These calculated values have been blurred a little, so none is exact

When a vacant O site paired with Zr substituting for Ga at nearest-neighbour distance in beta-Ga2O3 is calculated with approximate HSE06, the neutral-state association energy is -0.79 eV. We ran approximate HSE06 on titanium replacing a hafnium atom paired with the oxygen vacancy in polar orthorhombic HfO2 and found that its binding energy associated with Ti_Hf(0) + v_O(+2) → Ti_Hf–v_O(+2) is 0.67 eV. When the N_O-Sr_Zr complex in monoclinic ZrO2 (P21/c) is calculated with approximate HSE06, the association energy for N_O(+4) + Sr_Zr(-1) → N_O–Sr_Zr(+3) is 2.46 eV. When interstitial hydrogen beside gallium at an aluminum site in theta-Al2O3 is calculated with approximate HSE06, the complex binding energy for total charge -1 is 0.11 eV. When an empty S lattice site as a nearest neighbour of a vacancy on the S sublattice in bulk 2H-MoS2 is calculated with approximate HSE06 (remark: v_S–v_S(-3) has its parts in two layers), the reaction energy gain for v_S(-2) + v_S(-1) → v_S–v_S(-3) is 0.05 eV. When Se on As's site next to Sn on Ga's site in zinc-blende GaAs is calculated with approximate HSE06, the neutral complex dissociation energy is 0.21 eV. We ran approximate HSE06 on one W atom in place of a host In atom paired with N substituting for O at nearest-neighbour distance in InGaZnO4 (P2/m) (an ordered alloy) and found that its binding energy of the pair in charge state +1 is 1 eV. We ran approximate HSE06 on a nearest-neighbor pair of substitutional P on the Si sublattice and substitutional In on the Si sublattice in diamond cubic Si and found that its equilibrium binding energy at mid-gap is 1.24 eV. We ran approximate HSE06 on the C_Si-H_i pair in β-Si3N4 and found that its binding energy (positive if they attract) (Fermi level at the valence band's top) is 0.85 eV. We ran approximate HSE06 on Be occupying one Ga site with the Be_i defect as its nearest neighbour in wurtzite GaN and found that its binding energy of the +1 complex is 1.92 eV. When P on Si's site next to interstitial C in 4H-SiC (P63mc) is calculated with approximate HSE06, the fixed-charge binding energy (q = +1) is 0.2 eV. When O occupying one N site adjacent to Zr on the Al sublattice in wurtzite AlN is calculated with approximate HSE06, the neutral complex dissociation energy is 1.47 eV. We ran approximate HSE06 on the first-neighbour pair formed by the H_i defect and Hf substituting for Y in cubic Y2O3 (Ia-3) and found that its E_B (neutral) is 4.11 eV. We ran approximate HSE06 on the Be_B-Mg_B pair in BN (F-43m) and found that its pair binding energy at total charge -1 is 0.23 eV. When P at a site normally held by Si and N substituting for O on neighbouring sites in hafnon, HfSiO4 is calculated with approximate HSE06 (remark: N_O–P_Si(-4) has rearranged away from the named sites; some electrons of N_O–P_Si(-4) may be the host's own; some electrons of P_Si(-3) may be the host's own), the binding energy (attraction positive) for N_O(-1) + P_Si(-3) → N_O–P_Si(-4) is -0.34 eV. When a complex of substitutional silicon on the germanium sublattice and silicon at a germanium site in quartz-type GeO2 is calculated with approximate HSE06, the neutral-state association energy is 0.27 eV. When the Hf_La-Si_La complex in A-La2O3 is calculated with approximate HSE06 (remark: the host may rearrange around Hf_La–Si_La(0)), the binding energy of the pair in charge state 0 is 0.42 eV. When Al on Sn's site next to Zn on Sn's site in rutile SnO2 is calculated with approximate HSE06 (remark: the host may rearrange around Al_Sn–Zn_Sn(0)), the charge-neutral pair binding energy is 1.65 eV. We ran approximate HSE06 on a vacant O site beside an O vacancy in zircon, ZrSiO4 and found that its equilibrium binding energy at the host's own trapped electron's level is -0.13 eV. We ran approximate HSE06 on a Mg_Zn substitution next to a Na_Zn substitution in wurtzite ZnO (remark: a level of Mg_Zn–Na_Zn(0) may be missing; a level of Na_Zn may be missing) and found that its binding energy of the neutral pair is 0.22 eV. When one Sr atom in place of a host Hf atom in the first coordination shell of the O vacancy in Hf0.5Zr0.5O2 in hafnia's polar orthorhombic form, with Hf and Zr in alternate (001) planes is calculated with approximate HSE06, the binding energy at E_F = mid-gap is 1.3 eV. We ran approximate HSE06 on magnesium substituting for titanium paired with a H_i interstitial in rutile TiO2 (P42/mnm) (remark: sensitive to the host's soft mode) and found that its binding energy of the -1 complex is 0.12 eV. When Al in place of one C atom next to a Si atom occupying a C site in diamond is calculated with approximate HSE06, the pair binding energy (Al_C(0) + Si_C(0) → Al_C–Si_C(0)) is -1.14 eV. We ran approximate HSE06 on P on Si's site next to a vacancy of Ge in zinc-blende SiGe (F-43m) (an ordered alloy) (remark: P_Si–v_Ge(0) can rearrange into a lower defect; P_Si(+1) can rearrange into a lower defect; v_Ge(0) can rearrange into a lower defect) and found that its equilibrium binding energy at the valence band's top is 1.12 eV.